Values estimated by a neural network for materials that may not exist (not first-principles results):

Compound; Space group; Case; Functional; Remark; Result
In0.5625Ga0.4375As0.6875Sb0.3125/In0.0625Al0.9375As0.1875P0.8125 (substrate: InP(001)); -; -; ML-HSE06 with spin–orbit coupling; this method failed a lab check; hole barrier from the first layer into the second layer 0.97 eV
hexagonal MoWSe4; P-6m2; substitutional Nb on the W site; ML-r2SCAN+rVV10 with HSE06 band edges; further charges may be stable; (+1/0) charge transition level above the VBM 0.01 eV
monoclinic K3Na3As2; P21/c; -; ML-DFT-r2SCAN; -; isotopically pure average lattice thermal conductivity at 300 K (r2SCAN, BTE) 0.60 W m⁻¹ K⁻¹
monoclinic NpIn2Br4F2; C2/m; at 300 K; ML-DFT-r2SCAN; -; isotope-pure lattice thermal conductivity (LTC) 0.48 W m⁻¹ K⁻¹
rhombohedral Be2Nb4Ni2Ge3Mo; R3; -; ML-DFT-r2SCAN; -; elastic shear modulus 110 GPa
TiRe on ZnO(000-1); -; -; ML-DFT-r2SCAN; -; areal energy density of the interface -1.65 J/m2
Y3Au2 contact on BAs(001); -; -; ML-r2SCAN with HSE06 band edges; this method failed a lab check; electron injection barrier 1.01 eV
tetragonal HPrPdO3; I-4m2; -; ML-DFT-r2SCAN; -; electronic contribution to the dielectric constant 6.77